Rough figures, taken from calculations and perturbed at random.

The approximate r2SCAN functional places the segregation energy relative to bulk silicon for P in place of Ge or Si at the interface of Si0.5Ge0.5 on Si(001) (1.69×10¹⁴ per cm²) (remark: the alloy is an ordered stand-in) at 0.0 eV.
For Mg replacing Ge or Si at the interface between Si$_{0.5}$Ge$_{0.5}$ and the Si(001) substrate (1.69×10¹⁴ cm⁻²) (remark: the alloy is an ordered stand-in), approximate HSE06 gives the dopant energy at the interface relative to that in bulk Si$_{0.5}$Ge$_{0.5}$ as 0.04 eV.
The approximate r2SCAN prediction for the dopant energy at the interface relative to that in bulk GaSb of phosphorus occupying the antimony site at the boundary between the InAs layer and the underlying GaSb(001) (1.33×10¹⁴ cm⁻²) is -0.16 eV.
System: AlAs on GaAs(001) with Cu incorporated interstitially at the interface (1.56×10¹⁴ cm⁻²); functional: approximate r2SCAN; dopant energy at the interface relative to that in bulk AlAs: 0.02 eV.
In the approximate r2SCAN description of Se in place of Ge or Si at the interface of Si0.5Ge0.5 on Si(001) (1.69×10¹⁴ per cm²) (remark: the alloy is an ordered stand-in), the segregation energy relative to bulk silicon is about -0.01 eV.
[approximate r2SCAN] The segregation energy relative to bulk germanium for the Ge/Si(001) heterojunction with Na incorporated interstitially at the interface (1.69×10¹⁴ cm⁻²) is about -0.07 eV.
We consider Al- or Ga-site B at the Al$_{0.5}$Ga$_{0.5}$As-on-GaAs(001) interface (0.78×10¹⁴ cm⁻²), for which the approximate r2SCAN dopant energy at the interface relative to that in bulk Al$_{0.5}$Ga$_{0.5}$As is about -0.07 eV.
For tin replacing germanium or silicon at the interface of Si$_{0.5}$Ge$_{0.5}$ grown on (001)-oriented germanium (1.55×10¹⁴ cm⁻²) (remark: the alloy is an ordered stand-in), the dopant energy at the interface relative to that in bulk Si$_{0.5}$Ge$_{0.5}$ at the approximate r2SCAN level of theory is -0.13 eV.
The approximate r2SCAN prediction for the segregation energy relative to bulk silicon of the lithium interstitial defect at the interface formed by Si$_{0.5}$Ge$_{0.5}$ on the (001) face of silicon (0.84×10¹⁴ cm⁻²) (remark: the alloy is an ordered stand-in) is -0.1 eV.
Modelling S in place of As or P at the interface of In0.5Ga0.5As on InP(001) (1.43×10¹⁴ per cm²) with approximate HSE06, one finds that the dopant energy at the interface relative to that in bulk In$_{0.5}$Ga$_{0.5}$As is -0.1 eV.
If approximate r2SCAN is used for indium replacing germanium or silicon at the interface of Si$_{0.5}$Ge$_{0.5}$ grown on (001)-oriented germanium (1.55×10¹⁴ cm⁻²) (remark: the alloy is an ordered stand-in), the resulting dopant energy at the interface relative to that in bulk Si$_{0.5}$Ge$_{0.5}$ is -0.21 eV.
We report the approximate HSE06 dopant energy at the interface relative to that in bulk GaAs for S in place of As or P at the interface of In0.5Ga0.5P on GaAs(001) (1.56×10¹⁴ per cm²) as about -0.24 eV.
The approximate HSE06 functional places the segregation energy relative to bulk germanium for carbon occupying the germanium site at the interface of GaAs grown on (110)-oriented germanium (1.46×10¹⁴ cm⁻²) at about -0.17 eV.
Using approximate HSE06, we find that the dopant energy at the interface relative to that in bulk GaN for tellurium occupying the nitrogen site at the boundary between the Al$_{0.25}$Ga$_{0.75}$N layer and the underlying GaN(0001) (2.85×10¹⁴ cm⁻²) is 0.0 eV.
Property: dopant energy at the interface relative to that in bulk Al$_{0.25}$Ga$_{0.75}$As; system: Si in place of Al or Ga at the interface of Al0.25Ga0.75As on GaAs(001) (0.78×10¹⁴ per cm²); approximate r2SCAN value: 0.0 eV.
In the case of Al- or In-site Ge at the In$_{0.5}$Al$_{0.5}$As-on-InP(001) interface (1.43×10¹⁴ cm⁻²), the dopant energy at the interface relative to that in bulk In$_{0.5}$Al$_{0.5}$As from approximate r2SCAN is about 0.03 eV.
